Estimated by a model fitted to DFT

Within ML-estimated HSE06, a single Cl atom replacing C and a single Cl atom replacing Si on neighbouring sites in 4H-SiC [P63mc] (remark: shallow levels aren't counted) is found to have a depth of the +3/+2 level below the CBM of 2.32 eV.